Approximate values from a learned model (not calculations).

melt-quenched amorphous Si0.52Ti0.33B0.15O1.925 / ML-r²SCAN with HSE06's shift (remark: a learned potential made the glass; this method failed a lab check) / estimated Tauc gap 4.72 eV
melt-quenched amorphous As0.04Te0.08S0.88 / ML-r²SCAN with HSE06's shift (remark: a learned potential made the glass; this method failed a lab check) / estimated Tauc gap 1.88 eV
melt-quenched amorphous silicon hafnium oxynitride (Hf/(Si+Hf) = 0.33, N/(N+O) = 0.12) / ML-r²SCAN with HSE06's shift (remark: a learned potential made the glass; this method failed a lab check) / estimated Tauc gap 5.15 eV
amorphous Si78Zn22 oxynitride with 32% N / ML-r²SCAN with HSE06's shift (remark: a learned potential made the glass; this method failed a lab check) / estimated Tauc gap 4.52 eV
melt-quenched amorphous hafnium scandium oxynitride (Sc/(Hf+Sc) = 0.17, N/(N+O) = 0.19) / ML-r²SCAN with HSE06's shift (remark: a learned potential made the glass; this method failed a lab check) / estimated Tauc gap 3.95 eV
amorphous Al71La23Ti6 oxide / ML-r²SCAN with HSE06's shift (remark: a learned potential made the glass; this method failed a lab check) / estimated Tauc gap 4.74 eV
melt-quenched amorphous Te0.65Bi0.18W0.09La0.08O1.96 / ML-r²SCAN with HSE06's shift (remark: a learned potential made the glass; this method failed a lab check) / estimated Tauc gap 3.63 eV
melt-quenched amorphous aluminum silicon oxynitride (Si/(Al+Si) = 0.42, N/(N+O) = 0.63) / ML-r²SCAN with HSE06's shift (remark: a learned potential made the glass; this method failed a lab check) / estimated Tauc gap 4.67 eV
amorphous Sb25Pb23S52 / ML-r²SCAN with HSE06's shift (remark: a learned potential made the glass; this method failed a lab check) / estimated Tauc gap 1.45 eV
amorphous Fe65Al26Zn9 oxide / ML-r²SCAN with HSE06's shift (remark: a learned potential made the glass; this method failed a lab check) / estimated Tauc gap 3.92 eV
melt-quenched amorphous Mg0.56Al0.38Li0.06O1.16 / ML-r²SCAN with HSE06's shift (remark: a learned potential made the glass; this method failed a lab check) / estimated Tauc gap 4.65 eV
amorphous B23S59Te18 / ML-r²SCAN with HSE06's shift (remark: a learned potential made the glass; this method failed a lab check) / estimated Tauc gap 1.45 eV
melt-quenched amorphous In0.1As0.19Se0.71 / ML-r²SCAN with HSE06's shift (remark: a learned potential made the glass; this method failed a lab check) / estimated Tauc gap 1.43 eV
amorphous Te20Sb8Si66S6 / ML-r²SCAN with HSE06's shift (remark: a learned potential made the glass; this method failed a lab check) / estimated Tauc gap 0.94 eV
amorphous Si42B38La20 oxide / ML-r²SCAN with HSE06's shift (remark: a learned potential made the glass; this method failed a lab check) / estimated Tauc gap 6.66 eV
melt-quenched amorphous Zr0.07Se0.93 / ML-r²SCAN with HSE06's shift (remark: a learned potential made the glass; this method failed a lab check) / estimated Tauc gap 1.41 eV
melt-quenched amorphous K0.41Sn0.18Se0.41 / ML-r²SCAN with HSE06's shift (remark: a learned potential made the glass; this method failed a lab check) / estimated Tauc gap 1.77 eV
melt-quenched amorphous Bi0.61Zr0.39O1.695 / ML-r²SCAN with HSE06's shift (remark: a learned potential made the glass; this method failed a lab check) / estimated Tauc gap 3.41 eV
amorphous Se62Zn21Si17 oxide / ML-r²SCAN with HSE06's shift (remark: a learned potential made the glass; this method failed a lab check) / estimated Tauc gap 4.57 eV
melt-quenched amorphous Hf0.54Al0.3Zr0.16O1.85 / ML-r²SCAN with HSE06's shift (remark: a learned potential made the glass; this method failed a lab check) / estimated Tauc gap 5.45 eV
melt-quenched amorphous As0.15Te0.53Se0.32 / ML-r²SCAN with HSE06's shift (remark: a learned potential made the glass; this method failed a lab check) / estimated Tauc gap 0.72 eV
melt-quenched amorphous Nb0.82W0.18O2.59 / ML-r²SCAN with HSE06's shift (remark: a learned potential made the glass; this method failed a lab check) / estimated Tauc gap 4.04 eV
melt-quenched amorphous In0.32As0.23Se0.45 / ML-r²SCAN with HSE06's shift (remark: a learned potential made the glass; this method failed a lab check) / estimated Tauc gap 1.11 eV
amorphous As37Sb37Te26 / ML-r²SCAN with HSE06's shift (remark: a learned potential made the glass; this method failed a lab check) / estimated Tauc gap 0.40 eV
melt-quenched amorphous Ta0.62Zr0.29Ti0.09O2.31 / ML-r²SCAN with HSE06's shift (remark: a learned potential made the glass; this method failed a lab check) / estimated Tauc gap 4.57 eV
amorphous Sb20Se55Te25 / ML-r²SCAN with HSE06's shift (remark: a learned potential made the glass; this method failed a lab check) / estimated Tauc gap 0.87 eV
melt-quenched amorphous Ge0.11As0.41Se0.48 / ML-r²SCAN with HSE06's shift (remark: a learned potential made the glass; this method failed a lab check) / estimated Tauc gap 1.43 eV
melt-quenched amorphous Ge0.22Te0.5Se0.28 / ML-r²SCAN with HSE06's shift (remark: a learned potential made the glass; this method failed a lab check) / estimated Tauc gap 0.87 eV
amorphous Hf60Al15Si13Lu12 oxide / ML-r²SCAN with HSE06's shift (remark: a learned potential made the glass; this method failed a lab check) / estimated Tauc gap 5.69 eV
melt-quenched amorphous Ge0.27As0.06Te0.67 / ML-r²SCAN with HSE06's shift (remark: a learned potential made the glass; this method failed a lab check) / estimated Tauc gap 0.56 eV
melt-quenched amorphous In0.16Ga0.06Te0.78 / ML-r²SCAN with HSE06's shift (remark: a learned potential made the glass; this method failed a lab check) / estimated Tauc gap 0.71 eV
melt-quenched amorphous boron magnesium silicon oxynitride (Mg/(B+Mg+Si) = 0.22, Si/(B+Mg+Si) = 0.18, N/(N+O) = 0.37) / ML-r²SCAN with HSE06's shift (remark: a learned potential made the glass; this method failed a lab check) / estimated Tauc gap 5.26 eV